This document contains no calculations or measurements, only machine-learned estimates of what each named method would give. Some random noise has been added.

With exchange and correlation described by ML-predicted r2SCAN, the work of separation (relaxed, with the impurity staying on whichever surface gives the lower energy) for Au(001) on B-ended aluminium diboride-type NbB2(0001) with 7.0e14 atoms/cm² of F between them (remark: not checked against measurements) is 0.5 J/m².
With the ML-predicted r2SCAN functional, the impurity-modified work of separation for the Ni(111)/rutile-type SnO2(100) interface with 0.54 ML of B (remark: not checked against measurements) works out to 2.6 J/m2.
Going by ML-predicted HSE06, the defect binding energy (pair and separate parts all uncharged, positive means bound) for the 1NN complex of the W_i defect with Al at an interstitial site in bixbyite Sc2O3 should be 0.1 eV.
With ML-predicted r2SCAN+rVV10, the relaxed separation work (lower of the values for leaving the impurity on the film or on the substrate) for a layer of Al(111) on a substrate of C49-type TiSi2(010) with a sheet density of 3.2e14 H atoms per cm² sandwiched between them (remark: this method has passed no lab check, and failed one on pairs that react) is 2.2 J/m².
